| formula | space group | functional | zero-point energy correction [meV atom⁻¹] |
|---|---|---|---|
| Sr4P2O | I4/mmm | ML-r²SCAN+rVV10 | 30.1 |